# Output of a DFT surrogate for materials that may not exist

LiMgNp<sub>2</sub>O<sub>8</sub> (space group C2/m) / ML-r2SCAN meta-GGA / predicted band gap: 0.48 eV
ZnHfCl6 (space group P-31c) / ML-r²SCAN+rVV10 / predicted band gap: 4.20 eV
Y<sub>3</sub>CuGe<sub>3</sub> (space group C2/m) / ML-r2SCAN meta-GGA / predicted band gap: 0.00 eV
Y<sub>4</sub>Mg<sub>3</sub>Pd (space group P4/mmm) / ML-r2SCAN meta-GGA / predicted band gap: 0.00 eV